A fitted model's guesses for known or invented materials

When the (10$\bar{1}$0) surface of Sr$_{2}$H$_{3}$Br (P$\bar{3}$m1) (from the bulk band edges) is calculated with ML-r2SCAN, the ionization potential (IP) is 4.31 eV.
When the (001) surface of BiO (P41212) (from the bulk band edges) is calculated with ML-HSE06, the ionization potential (IP) is 4.31 eV.
When the (105) surface of Ba3Sb2 (P43212) (from the bulk band edges) is calculated with ML-HSE06, the ionization potential (IP) is 3.13 eV.
We ran ML-r2SCAN+rVV10 on the (0001) surface of PNS (R$\bar{3}$m) (from the bulk band edges) and found that its ionization potential (IP) is 6.59 eV.
We ran ML-HSE06 on the (011) surface of NaLi$_{2}$SmO$_{3}$ (Pnma) (from the bulk band edges) (remark: 4f levels left out) and found that its ionization potential (IP) is 4.76 eV.
When the (110) surface of Mg$_{3}$Sn$_{2}$O$_{7}$ (Cmc2$_{1}$) (from the bulk band edges) is calculated with ML-r2SCAN, the ionization potential (IP) is 7.39 eV.
We ran ML-HSE06 on the (100) surface of MgCd$_{2}$O$_{3}$ (Imm2) (from the bulk band edges) and found that its ionization potential (IP) is 6.54 eV.
When the (100) surface of SrO2 (I4/mcm) (from the bulk band edges) is calculated with ML-r2SCAN, the ionization potential (IP) is 4.14 eV.